Estimated by a model fitted to DFT

hexagonal LaZn5 (11-21)/4H SiC (10-10)
functional: ML-r²SCAN+rVV10
remark: this method failed a lab check: work of separation
interfacial work of separation: 2.7 J/m²

CuZn(110) on C-ended WC(0001) (tungsten carbide structure)
functional: ML-r²SCAN+rVV10
remark: this method has passed no lab check, and failed one on pairs that react
interfacial work of separation: 4 J/m²

hexagonal MoTe2 (0001)/cubic GaSb (100)
functional: ML-r²SCAN+rVV10
interfacial work of separation: 0.3 J/m²

interface between RuAl (110) and InTaO4 (−111)
functional: ML-r²SCAN+rVV10
remark: this method failed a lab check: a work of adhesion's change between two substrates
interfacial work of separation: 1.7 J/m²

P-421c Pd4S(001) on Fm-3m BaTe(100)
functional: ML-r²SCAN+rVV10
remark: this method failed a lab check: work of separation
interfacial work of separation: 1.8 J/m²

cubic LaRh2 (100)/B2 TiRe (111)
functional: ML-r²SCAN+rVV10
interfacial work of separation: 4.2 J/m²

tetragonal PaAs2 (001)/orthorhombic ThS2 (100)
functional: ML-r²SCAN+rVV10
remark: this method failed a lab check: work of separation
interfacial work of separation: 1.1 J/m²

cubic Mo3Ge (100)/hexagonal AlN (10-10)
functional: ML-r²SCAN+rVV10
remark: this method failed a lab check: work of separation
interfacial work of separation: 2.8 J/m²

Fm-3m Pd(111) on P-6m2 NbN(10-10)
functional: ML-r²SCAN+rVV10
interfacial work of separation: 2.8 J/m²

hexagonal Co (10-11)/monoclinic Gd3BiO3 (100)
functional: ML-r²SCAN+rVV10
remark: this method failed a lab check: work of separation
interfacial work of separation: 2.3 J/m²

TiSi2 (010) [Fddd]/cubic HoTe (100)
functional: ML-r²SCAN+rVV10
interfacial work of separation: 1.5 J/m²

monoclinic Nb6C5 (11-1)/tetragonal FePt (101)
functional: ML-r²SCAN+rVV10
interfacial work of separation: 3.2 J/m²

fcc Cu (100)/rhombohedral CuRhO2 (10-14)
functional: ML-r²SCAN+rVV10
remark: this method failed a lab check: work of separation
interfacial work of separation: 2.3 J/m²

CrB-type NiB (010)/tetragonal YSi2 (001)
functional: ML-r²SCAN+rVV10
interfacial work of separation: 2.5 J/m²

cubic LaPd3 (111)/cubic Rb2TeCl6 (111)
functional: ML-r²SCAN+rVV10
remark: this method failed a lab check: work of separation
interfacial work of separation: 1.1 J/m²

hexagonal Co (10-11)/orthorhombic Ca2SnO4 (010)
functional: ML-r²SCAN+rVV10
remark: this method failed a lab check: work of separation
interfacial work of separation: 2.2 J/m²

NaCl-type NdSb (100)/cubic CaS (100)
functional: ML-r²SCAN+rVV10
remark: this method failed a lab check: work of separation
interfacial work of separation: 0.4 J/m²

cubic ZnS (110)/orthorhombic SrH2 (100)
functional: ML-r²SCAN+rVV10
interfacial work of separation: 1.1 J/m²

trigonal Pr2O2S (01-11)/monoclinic GdNbO4 (110)
functional: ML-r²SCAN+rVV10
interfacial work of separation: 1.1 J/m²

tetragonal Mo5Si3 (110)/tetragonal Co2B (101)
functional: ML-r²SCAN+rVV10
interfacial work of separation: 4.9 J/m²

Pm-3m Ti3AlC(100) on R-3m CuRhO2(01-12)
functional: ML-r²SCAN+rVV10
remark: this method failed a lab check: work of separation
interfacial work of separation: 4 J/m²

rhombohedral MoB2 (10-11)/monoclinic Y2Si2O7 (010)
functional: ML-r²SCAN+rVV10
remark: this method failed a lab check: work of separation
interfacial work of separation: 1.9 J/m²

Pm-3m CoAl(100) on Fm-3m ThN(111)
functional: ML-r²SCAN+rVV10
interfacial work of separation: 5 J/m²

Fm-3m Ni(110) on Fm-3m Au(111)
functional: ML-r²SCAN+rVV10
interfacial work of separation: 3.2 J/m²